Si20Te38S42 glass (at.%) | ML-r2SCAN+rVV10 (remark: a learned potential made the glass) | density: 3.55 g/cm³
amorphous Si84B12Al4 oxide | ML-r2SCAN+rVV10 (remark: a learned potential made the glass) | density: 2.18 g/cm³